Wherever a method is named below, the value is a machine-learned estimate of what it would give, not a calculation or measurement. Some random noise has been added.

In the case of Rh(111) on YF₃(010) with phosphorus at a dose of 1.2e15 cm^-2 where the two meet (remark: this method failed a lab check: a work of adhesion's change between two substrates), the impurity-modified work of separation from ML-r2SCAN+rVV10 is 0.2 J/m2.
For the Pt–Cu complex (Pt_Sc–Cu_i) in cubic Sc2O3 (Ia-3), the pair binding energy (positive = bound) for neutral defects expected from ML-HSE06 is 1.6 eV.
If ML-r2SCAN is used for Cu(111) on Sr-terminated SrZrO₃(101) with 13.4 atoms/nm² of aluminum where the two meet (remark: not checked against measurements), the resulting relaxed interfacial work of separation is 1.6 J/m2.
In the case of substitutional gallium at the interface between Hf₅Si₃ (Mn5Si3 type) and Si(111) (remark: an idealized interface), the segregation energy from ML-r2SCAN is -0.9 eV.
System: C on Al's site next to Cl on O's site in α-Al2O3 (R-3c); functional: ML-HSE06; binding energy (positive if they attract) (between neutral defects): 1.1 eV.
The entry for the Au(111)/WB(112) junction incorporating 4.3 atoms of fluorine per square nanometre (remark: this method has passed no lab check, and failed one on pairs that react) records the ML-r2SCAN+rVV10 interfacial work of separation as 1.2 J/m2.
